Estimates, from a fitted model

# ML-estimated bandgap [eV]; ML-estimated highest optical phonon frequency [cm^-1]
GdDy2Fe3Sb4O19: 2.40 790
CsZn2BBr2O3: 5.95 1200
K3Zn(BO2)5: 4.22 1400
KSbO2: 2.88 630
TiAsNO5: 3.04 1200
BeAl2S4: 4.25 560
KTi2P3: 0.27 430
Al0.94In0.06N: 5.33 780
Zr0.65Ti0.35S3: 1.50 560
NaNdTe2O8: 3.40 790
Al0.69CuAs0.31S2: 2.28 470
Ag3SI0.49Br0.51: 1.03 290
SrSi2CdSe6: 2.50 490
As0.95P0.05: 0.70 350
Fe2Zn(SO4)2(TeO3)2: 2.45 1100
K2Sr(TeO4)2: 3.33 780